Machine-learning estimates, not calculations

{"compound": "CuZn (110)/Sr-ended orthorhombic perovskite-type SrHfO3 (010) interface", "method": "ML-r²SCAN+rVV10", "remark": "this method failed a lab check: a work of adhesion's change between two substrates", "work of separation [J m-2]": 1.05}
{"compound": "Fm-3m Pd (100)/P4/nmm BaZrN2 (001) stack", "method": "ML-r²SCAN+rVV10", "remark": "this method failed a lab check: work of separation", "work of separation [J m-2]": 1.79}
{"compound": "Pm-3m MgAu (111)/Pnma Sb2S3 (100) stack", "method": "ML-r²SCAN+rVV10", "remark": "this method failed a lab check: work of separation", "work of separation [J m-2]": 1.21}
{"compound": "P63/mmc Pt2B(0001) on P63/mmc Na3Sb(10-10)", "method": "ML-r²SCAN+rVV10", "remark": "this method failed a lab check: work of separation", "work of separation [J m-2]": 1.52}
{"compound": "Pm-3m NbO (100)/I4/mcm Zr2Si (101) stack", "method": "ML-r²SCAN+rVV10", "work of separation [J m-2]": 3.12}
{"compound": "Pnnm CrB4(101) on I-4 Cu2ZnSnS4(100)", "method": "ML-r²SCAN+rVV10", "remark": "this method failed a lab check: work of separation", "work of separation [J m-2]": 1.8}
{"compound": "Fm-3m GeTe (110)/Cc Cu2SiS3 (010) stack", "method": "ML-r²SCAN+rVV10", "work of separation [J m-2]": 0.38}
{"compound": "Fm-3m Au(111) on Fd-3m HfMo2(110)", "method": "ML-r²SCAN+rVV10", "work of separation [J m-2]": 4.15}